Machine-learning estimates, not calculations

- tetragonal Ga<sub>2</sub>Te<sub>5</sub> (100)/InSe (0001) [P6<sub>3</sub>/mmc]: ML-estimated r2SCAN+rVV10 work of separation 0.19 J/m²